Machine-learning estimates for known or invented materials:

We ran ML-r2SCAN+rVV10 with HSE06 band edges on cubic NbRuSb(110) on a cubic ZrO2(110) substrate and found that its valence offset (film less substrate) is 3.3 eV.

We ran ML-r2SCAN+rVV10 with HSE06 band edges on mullite-type Bi2Al4O9(010) on a ScAlSb2(010) [Pmc21] [wurtzite (10-10)] substrate and found that its valence offset (film less substrate) is -3.0 eV.

We ran ML-r2SCAN+rVV10 with HSE06 band edges on P43212 Cu2S(100) on P4/nmm RhOCl(001) and found that its valence offset (film less substrate) is 1.1 eV.

We ran ML-r2SCAN+rVV10 with HSE06 band edges on Pnma P2O5(100) on F-43m CdTe(110) and found that its valence offset (film less substrate) is -5.8 eV.

We ran ML-r2SCAN+rVV10 with HSE06 band edges on tetragonal MnF2(110) on a cubic BN(110) substrate and found that its valence offset (film less substrate) is -0.1 eV.

We ran ML-r2SCAN+rVV10 with HSE06 band edges on tetragonal Si3Ge(112) [diamond structure (110)] on a rhombohedral MgPSe3(0001) substrate and found that its valence offset (film less substrate) is 1.3 eV.

When cubic BN(110) on a cubic ZnSe2(100) substrate is calculated with ML-r2SCAN+rVV10 with HSE06 band edges, the valence offset (film less substrate) is -2.2 eV.

We ran ML-r2SCAN+rVV10 with HSE06 band edges on cubic antiperovskite K3OI(110) on a cubic Ge(110) substrate, coincidence cell 4 and found that its valence offset (film less substrate) is -0.7 eV.

When α-NaFeO2-type KBiS2(11-20) on a tetragonal BaTiO3(100) substrate, coincidence cell 2 is calculated with ML-r2SCAN+rVV10 with HSE06 band edges, the valence offset (film less substrate) is 1.6 eV.

When orthorhombic Ca2SiO4(100) on a tetragonal SnO2(110) substrate is calculated with ML-r2SCAN+rVV10 with HSE06 band edges, the valence offset (film less substrate) is 1.0 eV.

We ran ML-r2SCAN+rVV10 with HSE06 band edges on trigonal MgAl2C2(0001) on a cubic CoAl2O4(111) substrate and found that its valence offset (film less substrate) is 2.0 eV.

We ran ML-r2SCAN+rVV10 with HSE06 band edges on I-42d AgGaS2(101) on P63/mmc AgAlO2(10-10) and found that its valence offset (film less substrate) is 1.0 eV.

We ran ML-r2SCAN+rVV10 with HSE06 band edges on Pa-3 SrN2O6(100) on P-1 In4Sn3O12(001) and found that its valence offset (film less substrate) is -0.9 eV.

We ran ML-r2SCAN+rVV10 with HSE06 band edges on cubic SrCl2(110) on a cubic BaSnO3(110) substrate and found that its valence offset (film less substrate) is -0.4 eV.

We ran ML-r2SCAN+rVV10 with HSE06 band edges on cubic Xe(111) on a tetragonal AlGaAs2(001) [zincblende (100)] substrate and found that its valence offset (film less substrate) is -3.3 eV.

When cubic Rb2Se(110) on an orthorhombic Sr2Nb2O7(010) substrate is calculated with ML-r2SCAN+rVV10 with HSE06 band edges, the valence offset (film less substrate) is 2.6 eV.

When cubic Sc4C3(110) on a cubic GaAs(111)B substrate is calculated with ML-r2SCAN+rVV10 with HSE06 band edges, the valence offset (film less substrate) is 0.5 eV.

We ran ML-r2SCAN+rVV10 with HSE06 band edges on rhombohedral Y6WO12(11-20) on a monoclinic Cu2GeSe3(010) substrate and found that its valence offset (film less substrate) is -1.9 eV.

We ran ML-r2SCAN+rVV10 with HSE06 band edges on cubic AgCl(100) on a trigonal MgO2H2(0001) substrate and found that its valence offset (film less substrate) is 0.4 eV.

We ran ML-r2SCAN+rVV10 with HSE06 band edges on cubic CdF2(110) on a monoclinic TiS3(001) substrate, coincidence cell 2 and found that its valence offset (film less substrate) is -2.7 eV.

We ran ML-r2SCAN+rVV10 with HSE06 band edges on rhombohedral Sb2Te2Se(0001) on an orthorhombic BaZnOS(010) substrate and found that its valence offset (film less substrate) is 1.5 eV.

We ran ML-r2SCAN+rVV10 with HSE06 band edges on cubic Rb2Se(110) on a chalcopyrite MgGeP2(001) substrate and found that its valence offset (film less substrate) is -0.7 eV.

We ran ML-r2SCAN+rVV10 with HSE06 band edges on orthorhombic BaPdS2(110) on a cubic BaS(100) substrate and found that its valence offset (film less substrate) is 0.7 eV.

When Fm-3m CsF(100) on Pmn21 Cu2MgSiS4(010) is calculated with ML-r2SCAN+rVV10 with HSE06 band edges, the valence offset (film less substrate) is -2.0 eV.